Machine-learning estimates, not calculations

Q: What does surrogate r2SCAN+rVV10 give for Pm-3n Mo3Si(100) on R-3c Al2O3(01-12) (remark: this method failed a lab check: work of separation)?
A: The ideal work of separation is 1.87 J m-2.

Task: estimate the surrogate r2SCAN+rVV10 result for bcc K(100) grown on cubic HfRu(100).
Answer: ideal work of separation 1.22 J m-2

Task: estimate the surrogate r2SCAN+rVV10 result for hexagonal Zr(10-10) grown on bcc W(100).
Answer: ideal work of separation 5.54 J m-2

Task: estimate the surrogate r2SCAN+rVV10 result for Cmcm TaB(010) on P42/mnm ZnSb2O6(100) (remark: this method failed a lab check: work of separation).
Answer: ideal work of separation 4.39 J m-2

Task: estimate the surrogate r2SCAN+rVV10 result for hexagonal Hf(0001) grown on rutile RuO2(100).
Answer: ideal work of separation 6.44 J m-2

Q: What does surrogate r2SCAN+rVV10 give for a TiAl(101)/Sc-terminated aluminium diboride-type ScB2(0001) stack (remark: this method has passed no lab check, and failed one on pairs that react)?
A: The ideal work of separation is 3.08 J m-2.

Task: estimate the surrogate r2SCAN+rVV10 result for cubic YIr2(100) grown on tetragonal CaMoO4(001) (remark: this method failed a lab check: work of separation).
Answer: ideal work of separation 1.89 J m-2

Q: What does surrogate r2SCAN+rVV10 give for cubic YIr2(110) grown on orthorhombic SrRuO3(100)?
A: The ideal work of separation is 3.34 J m-2.

Q: What does surrogate r2SCAN+rVV10 give for A15 Cr3Si(111) grown on MAX-phase Ti2AlN(0001)?
A: The ideal work of separation is 4.86 J m-2.

Q: What does surrogate r2SCAN+rVV10 give for tetragonal Mo2B(001) grown on α-Pt2Si(112)?
A: The ideal work of separation is 4.26 J m-2.

Q: What does surrogate r2SCAN+rVV10 give for I4/mmm SrGa4(103) on I4/mmm Sr4P2O(110) (remark: this method failed a lab check: work of separation)?
A: The ideal work of separation is 0.86 J m-2.

Task: estimate the surrogate r2SCAN+rVV10 result for CuZn(110) on ZrO2(100) (polar orthorhombic hafnia structure) (remark: this method failed a lab check: a work of adhesion's change between two substrates).
Answer: ideal work of separation 0.96 J m-2